Estimates, from a fitted model

Table. ML-estimated shear modulus [gigapascals].
P2ZrLi9ClO9 | 37.6
BaSrSb (I4/mmm) | 19.0
NiBa2SeO6 | 44.1
Ce2N3 | 64
Fe2.925Ca0.081Mg0.0683Cu0.0007Al1.9Si3O12 (Ia-3d) | 93
Na0.97Ca0.032Al0.968Mg0.03Si2O6 (C2/c) | 85
CrY2SbS7 (Fd-3m) | 31.1
Na0.96Ca0.032Al0.968Mg0.04Si2O6 | 84